Surrogate-model predictions

V3B4(112) [Immm]/TiO2(101) [I41/amd] interface by ML-r2SCAN+rVV10 (remark: this method failed a lab check: work of separation) -> work of separation 1.33 J m-2